{"formula": "calcium titanium oxide (Ca2Ti3O8)", "sg": "P63mc", "case": "Ni interstitial defect (Ni_{i})", "xc": "an ML model of the study of a defect (r2SCAN, against HSE06's band edges)", "remark": "further charges may be stable", "defect's formation energy in mid-gap, under the growth that favours it [eV]": -0.82}
{"formula": "InI", "sg": "Cmcm", "case": "interstitial H", "xc": "an ML model of the study of a defect (r2SCAN, against HSE06's band edges, with one trapped carrier's self-interaction removed)", "remark": "further charges may be stable", "defect's formation energy in mid-gap, under the growth that favours it [eV]": 1.69}
{"formula": "ScAsO4", "sg": "I41/amd", "case": "Cu-on-Sc substitution (Cu_{Sc}), in the growth environment that most promotes this defect", "xc": "ML-r2SCAN with HSE06 band edges", "remark": "further charges may be stable", "formation energy with Fermi level in mid gap [eV]": 1.12}
{"formula": "KNbN2", "sg": "I-42d", "case": "C on N's site, in the growth that favours it most", "xc": "ML-r2SCAN with HSE06 band edges", "remark": "further charges may be stable", "formation energy with Fermi level in mid gap [eV]": 2.05}